Surrogate-model predictions for real and hypothetical materials (not calculations)

Formula  Symmetry  System  Method  Remark  Result
CaO₂ (001) on BaZrO₃ (100)  -  -  ML-r²SCAN+rVV10  this method failed a lab check  W_sep 0.83 J m⁻²
KAlCu6AsPt  R-3m  -  ML-DFT (r2SCAN)  -  B_0 65 GPa
potassium uranate (K₂UO₄)  I4/mmm, No. 139  uranium-on-potassium antisite (U_K), in the growth environment that most promotes this defect  ML-r²SCAN with HSE06 band edges  further charges may be stable  formation energy with the Fermi level at midgap 1.17 eV
Fe₈Sr₃Na₅O₁₉  P1̄, No. 2  -  ML-r²SCAN+U  without LO-TO splitting  ω_max(Γ) 704 cm^-1
Ag₂PdCa  Pnma, No. 62  -  ML-DFT (r2SCAN)  -  plasma energy 4.20 eV
glassy 43.9La₂O₃·56.1SrO  -  -  ML-r²SCAN+rVV10  a learned potential made the glass  Young's modulus 62 GPa
NbVTe₃ homobilayer  -  -  ML-r²SCAN+rVV10  this method failed a lab check  work of separation W_sep 0.337 J m⁻²
HgCu7In8As8S8  P1  -  ML-hybrid DFT (HSE06)  -  formation energy per atom -0.36 eV/atom
SrCaSi  Pnma  (021) surface  ML-DFT (r2SCAN)  -  specific surface energy 0.75 J m⁻²
amorphous Si67Al33 oxynitride with 12% N  -  -  ML-r²SCAN+rVV10  a learned potential made the glass  energy of formation ΔE_f -2.75 eV/atom
ordered ZrAs₀.₂P₀.₈  Immm, No. 71  (121) facet  ML-DFT (r2SCAN)  -  specific surface energy 0.91 J m⁻²
Y2Ga4Mo9O36  R3m  -  ML-DFT (r2SCAN)  -  m_h* 17.2 m_e
Au₉In₇V₇Hf₂N₁₃  Cm, No. 8  -  ML-DFT (r2SCAN)  -  B_0 133 GPa
SiGe (001)–Nb₃Ir interface  -  -  ML-r²SCAN with HSE06 band edges  this method failed a lab check  E_c − E_F at the interface 0.57 eV
ThCu₂Rb₂Se₄  C2/m, No. 12  (101̄) facet  ML-DFT (r2SCAN)  -  specific surface energy 0.29 J m⁻²
SrCaCu2H6  C2/c  -  ML-DFT (r2SCAN)  without LO-TO splitting  ω_max(Γ) 1624 cm^-1
Na14Cr8Tc7SnO46  P3  -  ML-r²SCAN+U and HSE06  -  static relative permittivity 16.3
Cs3RbTi2F11  P4/mbm  -  ML-DFT (r2SCAN)  -  optical dielectric constant 2.37
junction between InGaSb (6.25% In) and In₀.₄₃₇₅Al₀.₅₆₂₅As₀.₉₃₇₅Sb₀.₀₆₂₅, coherently strained to (001)-oriented In₀.₈₁₂₅Al₀.₁₈₇₅As  -  -  ML-HSE06 + spin-orbit coupling  this method failed a lab check  CBO (In₀.₄₃₇₅Al₀.₅₆₂₅As₀.₉₃₇₅Sb₀.₀₆₂₅ relative to In₀.₀₆₂₅Ga₀.₉₃₇₅Sb) -0.27 eV
PtMnNd₂O₆  P2₁/c, No. 14  (110) facet  an ML model of the study of adsorption in HSE06 (starting from r²SCAN's structures)  -  E_ads(H) from HSE06 -1.06 eV
AlN (0001)–Ti₃Cu₄ interface  -  -  ML-DFT (r2SCAN)  -  interface energy E_int 1.79 J m⁻²
K3Ba9Sn2Sb3O21  C2  at 300 K  ML-DFT (r2SCAN)  -  κ_lat without phonon-isotope scattering 1.23 W/m-K
potassium carbonate (K₂CO₃)  C2/c, No. 15  barium on the potassium site (Ba_K), in the growth environment that most promotes this defect  ML-r²SCAN with HSE06 band edges  further charges may be stable  formation energy with the Fermi level at midgap -0.13 eV
amorphous N76Ge17Si7 oxide  -  -  ML-r²SCAN+rVV10  a learned potential made the glass  Young's modulus 39.6 GPa